Approximate values from a learned model for possibly hypothetical materials (not first-principles results):

formula	method	remark	electron barrier from the first layer into the second [eV]
Hg0.25Zn0.75S0.1875Se0.8125/Hg0.5Zn0.5S0.9375Se0.0625 on Hg0.25Cd0.75S(001)	ML-HSE06 with spin–orbit coupling	this method failed a lab check	-0.4
In0.125Ga0.875As0.125Sb0.875/In0.125Al0.875Sb heterojunction, pseudomorphic on InP(001)	ML-HSE06 with spin–orbit coupling	this method failed a lab check	0.1
In0.625Al0.0625Ga0.3125As/In0.25Al0.75As0.5Sb0.5 on InP(001)	ML-HSE06 with spin–orbit coupling	this method failed a lab check	1.0
Al0.125Ga0.875As/GaAs0.8125P0.1875 heterojunction, pseudomorphic on GaAs(001)	ML-HSE06 with spin–orbit coupling	this method failed a lab check	0.0
In0.5625Ga0.4375As/In0.5Al0.5P on GaAs(110)	ML-HSE06 with spin–orbit coupling	this method failed a lab check	0.5
Al0.25Ga0.75Sb/GaSb heterojunction, pseudomorphic on Al0.625Ga0.375Sb(001)	ML-HSE06 with spin–orbit coupling	this method failed a lab check	-0.2
In0.8125Al0.125Ga0.0625As/InAs on InP(110)	ML-HSE06 with spin–orbit coupling	this method failed a lab check	-0.2
Si/Al0.3125Ga0.6875As on Si0.25Ge0.75(001)	ML-HSE06 with spin–orbit coupling	this method failed a lab check	0.8